Values estimated by a neural network for possibly hypothetical materials:

ML-DFT-r2SCAN run on TaV2Ag (Cmmm) finished: opaque-surface solar absorptance α_sol = 37.4 %
ML-r2SCAN+rVV10 run on manganese nickel sulfide (Mn2NiS5) (Cmcm, no. 63) finished: opaque-surface solar absorptance α_sol = 58.3 %
ML-DFT-r2SCAN run on GaZnAl6 (Amm2) finished: opaque-surface solar absorptance α_sol = 10.5 %
ML-DFT-r2SCAN run on Ba2InSb3 (Cm) finished: opaque-surface solar absorptance α_sol = 57.7 %
ML-DFT-r2SCAN run on Al6Au12Fe2Ni3Pd9 (Immm, no. 71) finished: opaque-surface solar absorptance α_sol = 34.3 %
ML-DFT-r2SCAN run on tantalum arsenide (Ta4As3) (Cmcm, no. 63) finished: opaque-surface solar absorptance α_sol = 44.1 %
ML-r2SCAN+rVV10 run on strontium lanthanum telluride (SrLa2Te3) (P4/m, no. 83) finished: opaque-surface solar absorptance α_sol = 63.6 %
ML-DFT-r2SCAN run on MgPd8Al2 (Pmmm) finished: opaque-surface solar absorptance α_sol = 36.1 %